Machine-learning estimates, not calculations

Compound	Method	Remark	Interface separation energy [J/m²]
hexagonal WC(10-10) on a tetragonal CoPt(001) substrate	ML-predicted r2SCAN+rVV10	-	5.02
I4/mcm Ir3Si(001) on Pbca HfO2(010)	ML-predicted r2SCAN+rVV10	this method failed a lab check: work of separation	2.6
cubic Ni3Si(110) on a tetragonal BaTiO3(110) substrate	ML-predicted r2SCAN+rVV10	this method failed a lab check: work of separation	1.56
P-3m1 Ta2C(0001) on I-4 BPO4(100)	ML-predicted r2SCAN+rVV10	this method failed a lab check: work of separation	1.03